Output of a DFT surrogate (not first-principles results):

| formula | space group | system | theory | remark | result |
|---|---|---|---|---|---|
| MgPt4Al3 | Pmma | - | ML-r2SCAN meta-GGA | - | K_0 183 GPa |
| film of amorphous Ga0.6La0.4O1.5 on 4H-SiC | - | - | ML-r²SCAN with hybrid band edges | a learned potential made the glass; this method failed a lab check | conduction band offset (CBO, Ga0.6La0.4O1.5 minus 4H-SiC) -0.1 eV |
| NiTi2SbO6 | C2/c | - | ML-HSE06 hybrid DFT | - | estimated band gap 1.7 eV |
| RaMgO2 | Cmcm | Br on O's site | ML-DD-RSH-CAM | further charges may be stable | ε(+1/0) − E_v 5.8 eV |
| Hf3ZnGa2 | P-3m1 | (0001) facet | ML-r2SCAN meta-GGA | - | work function Φ 3.9 eV |
| Fm-3m RbI(100) on Cmcm CaSO4(010) | - | - | ML-r²SCAN+rVV10 | this method failed a lab check | work of separation 0.3 J/m2 |
| BeTi2O5 | Cmcm | - | ML-r2SCAN meta-GGA | - | hole effective mass 1.7 m₀ |
| fcc Au(111)/cubic GaP(110) junction | - | - | ML-r²SCAN+rVV10 | this method failed a lab check | work of separation 1.3 J/m2 |
| NbAl2Ni18Mo3 | P-1 | - | ML-r2SCAN meta-GGA | - | bare plasma frequency ω_pl 2.2 eV |
| amorphous Zr94La6 oxynitride with 50% N | - | - | ML-r²SCAN+rVV10 | a learned potential made the glass | density (d) 5.6 g/cm3 |
| a-SiO2/a-HfO2 heterostructure with a ternary oxide interlayer of 50 cation% Gd and 50 cation% Li at a cation sheet density of 3.6×10¹⁴ cm⁻² | - | - | ML-r2SCAN meta-GGA | a learned potential made the glass; this method failed a lab check; the HfO2 is largely crystalline | V_t shift -0.70 V |
| Cu7Ni2Te12 | Pm | (010) facet | ML-r²SCAN+rVV10 | - | surface energy per unit area 0.4 J/m2 |
| Sr2VBiO6 | Pna21 | (310) facet | ML-r2SCAN meta-GGA | - | valence band maximum below the vacuum level 5.2 eV |
| InGaAs2(001) covered by NbAl3 | - | - | ML-r²SCAN with HSE06 band edges | this method failed a lab check | electron injection barrier -0.2 eV |
| PbMg8Ge3Te12 | P1 | - | ML-r2SCAN meta-GGA | - | ε_∞ (r2SCAN) 8 |
| SrB4O7 | Pmn21 | (110) facet, from the bulk band edges | ML-HSE06 hybrid DFT | - | valence band maximum below the vacuum level 7.6 eV |
| Br in Al at 450 K | - | - | ML-r2SCAN meta-GGA | - | free energy change per solute atom on segregation from the bulk to grain boundaries -1.6 eV |
| Na2Mn(H2Si2B7)2·4H2O | P21/m | - | ML-HSE06 hybrid DFT | - | estimated band gap 3.7 eV |
| BeSiAsP | Cc | N-for-As substitution | ML-HSE06 hybrid DFT | further charges may be stable | acceptor ionization energy (0/-1) 1.8 eV |
| tetragonal FeF2(110)/cubic ZnGa2O4(110) junction | - | - | ML-r²SCAN+rVV10 | this method failed a lab check | work of separation 1.7 J/m2 |
| Ir3Si on an amorphous Al2O3 substrate, interfacial oxygen 2 nm⁻² | - | - | ML-r2SCAN meta-GGA | a learned potential made the glass; this method failed a lab check | metal gate effective work function 5.2 eV |
| Zn3Fe2GeS8 | Aem2 | S antisite on the Fe site | ML-HSE06 hybrid DFT | further charges may be stable | ε(+1/0) − E_v 0.8 eV |
| Ca2ScSbO6 | P21/c | Li on Ca's site | ML-DD-RSH-CAM | further charges may be stable | acceptor ionization energy (0/-1) 2.0 eV |
| KCa2PuO6 | R3 | - | ML-HSE06 hybrid DFT | - | estimated band gap 3.5 eV |
| ordered Hf0.75Zr0.25N | P63/mmc | - | ML-r2SCAN meta-GGA | - | estimated band gap 0.0 eV |
| MoP2S2 | P-3m1 | - | ML-HSE06 hybrid DFT | - | estimated band gap 1.1 eV |
| Pnma Cr3C2(001) on Pbcn CaB2O4(101) | - | - | ML-r²SCAN+rVV10 with HSE06 band edges | this method failed a lab check | electron injection barrier 2.5 eV |
| NaAsTeO6 | Cc | - | ML-r²SCAN+U | - | elastic shear modulus 55 GPa |
| diamond(100) covered by ZrPd3 | - | - | ML-r²SCAN with HSE06 band edges | this method failed a lab check | electron injection barrier 4.3 eV |
| MgAl2OsN4 | P21/m | - | ML-r2SCAN meta-GGA | - | mean κ_lat at 300 K with no phonon–isotope scattering (r2SCAN phonon BTE) 39 W m-1 K-1 |
| GaAs(100) covered by Sc3In | - | - | ML-r2SCAN meta-GGA | - | interface energy -1.6 J/m2 |
| Mg3Se2S | Cc | - | ML-r²SCAN+rVV10 | - | formation enthalpy -1.5 eV/atom |